Crystal  Functional  Remark  Static dielectric constant
amorphous Pb71Zr29 oxide  ML-r2SCAN meta-GGA  a learned potential made the glass  21.2
Al₁₆.₂Ti₁₅.₅Y₅.₂O₆₃.₁ glass  ML-r2SCAN meta-GGA  a learned potential made the glass  17.4
amorphous As20Pb12Ga19S49  ML-r2SCAN meta-GGA  a learned potential made the glass  15.6
Si₁₉.₈B₁₁.₂Al₅O₆₄ glass  ML-r2SCAN meta-GGA  a learned potential made the glass  3.96
amorphous La86Ni14 oxide  ML-r2SCAN meta-GGA  a learned potential made the glass  25.6
amorphous La66Si28Zr6 oxide  ML-r2SCAN meta-GGA  a learned potential made the glass  19.4
TaGeTeSe glass (atomic ratio Ta:Ge:Te:Se = 24:39:27:10)  ML-r2SCAN meta-GGA  a learned potential made the glass  21.2
Hf₁₅.₅Lu₉.₂Si₈.₅Al₂.₁O₆₄.₈ glass  ML-r2SCAN meta-GGA  a learned potential made the glass  12.8
amorphous In48Sn36Ge16 oxide  ML-r2SCAN meta-GGA  a learned potential made the glass  14.6
B₃₄.₉Ta₂.₃Hf₁.₆O₆₁.₂ glass  ML-r2SCAN meta-GGA  a learned potential made the glass  4.50
amorphous Si53Y33Al14 oxide  ML-r2SCAN meta-GGA  a learned potential made the glass  8.7
glassy 25.7In2O3–17.1Ga2O3–31.4SnO2–25.7GeO2 (mol%)  ML-r2SCAN meta-GGA  a learned potential made the glass  13.4